Surrogate-model predictions for known or invented materials (not simulated directly).

compound & symmetry & system & theory & remark & ionization potential [eV] \\
\hline
Sn(TeO$_3$)$_2$ (100) surface & P2$_1$/c & - & ML-r2SCAN+rVV10 & - & 7.04 \\
CuFe$_2$O$_4$ (110) surface & Imma & - & ML-r2SCAN+U+rVV10 & - & 5.76 \\
Zn$_2$H$_{16}$C$_{19}$N$_5$O$_8$ (001) surface & P2$_1$ & - & ML-DFT (r2SCAN) & - & 6.13 \\
AgGaO2 & P63/mmc & (10-10) surface & ML-DFT (r2SCAN) & - & 5.54 \\
monoclinic BaCuIrO6(201) slab & C2, monoclinic & - & ML-DFT (r2SCAN) & - & 5.46 \\
Ba$_3$Ca$_2$PbS$_6$ (101) surface & Pm & - & ML-DFT (r2SCAN) & - & 4.49 \\
BiGaCl$_4$ (111) surface & P$\bar{4}$ & - & ML-DFT (r2SCAN) & - & 6.65 \\
NaSiNO & Pca21 & (010) surface & ML-DFT (r2SCAN) & - & 3.54 \\
CsCuThTe$_3$ (001) surface & Cmcm & - & ML-r2SCAN+rVV10 & - & 4.41 \\
CuCdBS$_3$ (010) surface & Cc & - & ML-r2SCAN+rVV10 & - & 5.40 \\
Pb$_3$In$_2$Cl$_8$ (10$\bar{1}$) surface & C2/m & - & ML-DFT (r2SCAN) & - & 6.24 \\
SrZnCd$_5$TeS$_6$ (100) surface & P1 & - & ML-r2SCAN+rVV10 & - & 5.83 \\
CuSiTe (001) surface & Pbca & - & ML-DFT (r2SCAN) & - & 4.73 \\
C$_{11}$H$_9$BrN$_4$S (210) surface & Pc & - & ML-DFT (r2SCAN) & - & 5.61 \\
YPaTe$_4$ (01$\bar{1}$2) surface & R$\bar{3}$m & - & ML-DFT (r2SCAN) & - & 5.35 \\
Sr$_2$ZnCdSe$_2$S$_2$ (30$\bar{2}$) surface & P1 & - & ML-DFT (r2SCAN) & - & 5.16 \\
Lu$_2$AgO$_3$(OH) & P2$_1$/m & (10$\bar{1}$) face & ML-DFT (r2SCAN) & - & 5.04 \\
BaS9 & C2 & (10-1) surface & ML-r2SCAN+rVV10 & - & 5.59 \\
HgZn$_4$BeTe$_6$ (301) surface & C222 & - & ML-r2SCAN+rVV10 & - & 5.40 \\
Ag$_2$CdGeS$_4$ (101) surface & I$\bar{4}$2m & - & ML-DFT (r2SCAN) & - & 5.72 \\
Ra$_3$Sc$_4$O$_9$ (01$\bar{1}$2) surface & R$\bar{3}$ & - & ML-r2SCAN+rVV10 & - & 4.18 \\
Fe$_2$Rh$_5$Au$_3$F$_{30}$ (110) surface & P2$_1$3 & - & ML-DFT (r2SCAN) & - & 8.05 \\
GaSc$_2$N$_3$ (11$\bar{2}$0) surface & P6$_1$ & - & ML-DFT (r2SCAN) & - & 4.17 \\
RbKTe (001) surface & P4/nmm & - & ML-r2SCAN+rVV10 & - & 3.46 \\
Na$_2$Li$_2$Sr$_2$CaGe$_2$N$_6$ (010) surface & Cm & - & ML-DFT (r2SCAN) & - & 2.82 \\
Ti$_3$Te$_4$S$_2$O$_{12}$ (110) surface & Fd$\bar{3}$m & - & ML-r2SCAN+rVV10 & - & 5.88 \\
RaCoO$_2$ (11$\bar{2}$1) surface & P3$_1$21 & - & ML-DFT (r2SCAN) & - & 2.93 \\
NaLiMgCl$_4$ (110) surface & Imma & - & ML-DFT (r2SCAN) & - & 7.35 \\
C$_{16}$H$_{19}$OP (010) surface & P2$_1$ & - & ML-r2SCAN+U & - & 5.27 \\
CrSn$_2$O$_4$(PO$_4$)$_2$ (010) surface & P2$_1$/c & - & ML-DFT (r2SCAN) & - & 8.24 \\
Sm$_3$NS$_3$ (100) surface & Pnma & - & ML-DFT (r2SCAN) & 4f levels left out & 5.23 \\
BaNi$_3$Al$_2$O$_{12}$ (0001) surface & P$\bar{3}$ & - & ML-DFT (r2SCAN) & - & 5.96 \\